| Formula | Space group | Functional | C11 [GPa] |
|---|---|---|---|
| BaMgIn5NiPt | I-4m2 | ML-r²SCAN | 101 |
| CsZn3H6Ir5 | C2/m | ML-r²SCAN | 120 |
| Cu2BHgSe4 | I-42m | ML-r²SCAN | 101 |
| ScRh2B3 | Cmcm | ML-r²SCAN | 380 |
| Zr2SiPPd2 | P6_3/mmc | ML-r²SCAN | 262 |
| ErIn2Co3Pd6 | P-3m1 | ML-r²SCAN | 222 |
| Ba4Mg2Zn7Ag7 | Ama2 | ML-r²SCAN | 67 |
| YSnOS2 | P4/nmm | ML-r²SCAN | 153 |
| Ta3VRu2 | Cmmm | ML-r²SCAN | 402 |
| KAg9Al2 | I4_1/amd | ML-r²SCAN | 105 |
| BaSn2Au5 | Immm | ML-r²SCAN | 97 |
| Ca2PdAg | R-3m | ML-r²SCAN | 71 |
| LuTaO4 | R3c | ML-r²SCAN | 328 |
| GaNb4Cu4Si4 | I4/m | ML-r²SCAN | 297 |
| MnIr5 | Cmmm | ML-r²SCAN | 511 |
| Al6Cd7CoNi7 | P-3m1 | ML-r²SCAN | 208 |
| NbNi2Zn | I4/mmm | ML-r²SCAN | 242 |
| LaPSe4 | I4_1/a | ML-r²SCAN | 66 |
| SrGaF5 | P2_12_12_1 | ML-r2SCAN+U and HSE06 | 91 |
| Ir2NiAg | P2_1/m | ML-r²SCAN | 424 |
| Sr2AuIn3 | P-6m2 | ML-r²SCAN | 83 |
| V5CrNi4 | P4/mmm | ML-r²SCAN | 272 |
| Mg2Cu7 | R-3m | ML-r²SCAN | 181 |
| NaNi6In13 | I-4m2 | ML-r2SCAN+rVV10 | 145 |
| ScNbRu2 | F-43m | ML-r²SCAN | 374 |
| NiPtF6 | C2/c | ML-r²SCAN | 95 |
| Sc3RhPd2 | P4/mmm | ML-r²SCAN | 181 |
| BiMg2O4 | C2/m | ML-r²SCAN | 187 |
| Ca5CuPt2 | I4/mcm | ML-r²SCAN | 68 |
| Y2Re6S11 | R-3c | ML-r²SCAN | 149 |
| Ba3Sr12Al3Pt | C222_1 | ML-r²SCAN | 28 |
| Ca4RhAgZn2 | P-6m2 | ML-r2SCAN+rVV10 | 67 |